Estimated by a model fitted to DFT

yttrium dihydride (111) deposited on aluminum(100) by estimated r2SCAN+rVV10 -> work of separation 1.51 J/m²
IrGe4(0001) deposited on YCo5(10-10) by estimated r2SCAN+rVV10 -> work of separation 3.56 J/m²
tantalum tetratelluride (110) deposited on V3S(100) by estimated r2SCAN+rVV10 -> work of separation 2.12 J/m²
tantalum iridium telluride (001) deposited on bismuth oxyiodide (001) by estimated r2SCAN+rVV10 (remark: this method failed a lab check: work of separation) -> work of separation 0.25 J/m²
RuAl(110) on Si-ended CoSi(111) (FeSi structure) by estimated r2SCAN+rVV10 (remark: this method has passed no lab check, and failed one on pairs that react) -> work of separation 3.97 J/m²
cesium peroxide (010) deposited on ε-GaSe(0001) by estimated r2SCAN+rVV10 -> work of separation 0.32 J/m²
cubic zinc sulfide (110) deposited on LuNiSb(110) by estimated r2SCAN+rVV10 -> work of separation 1.13 J/m²
palladium diarsenide (111) deposited on Mg4Ta2O9(0001) by estimated r2SCAN+rVV10 (remark: this method failed a lab check: work of separation) -> work of separation 0.85 J/m²
I41/amd Mo2N(101) on Pnma SnSe(100) by estimated r2SCAN+rVV10 (remark: this method failed a lab check: work of separation) -> work of separation 2.61 J/m²
molybdenum phosphide (10-10) deposited on aluminum phosphide (110) by estimated r2SCAN+rVV10 (remark: this method failed a lab check: work of separation) -> work of separation 1.33 J/m²
Pm-3m ThRh3(111) on Pnma SrCaGe(100) by estimated r2SCAN+rVV10 (remark: this method failed a lab check: work of separation) -> work of separation 1.76 J/m²
GeAsSe(001) deposited on BiGaO3(100) by estimated r2SCAN+rVV10 -> work of separation 0.38 J/m²
tantalum(110) deposited on PtIn2(110) by estimated r2SCAN+rVV10 -> work of separation 3.48 J/m²
BaMoO3(111) deposited on Co2MnSi(110) by estimated r2SCAN+rVV10 -> work of separation 3 J/m²
platinum(111) deposited on palladium tetrafluoride (110) by estimated r2SCAN+rVV10 (remark: this method failed a lab check: work of separation) -> work of separation 1.39 J/m²
KErS2(0001) deposited on chromium triiodide (0001) by estimated r2SCAN+rVV10 -> work of separation 0.26 J/m²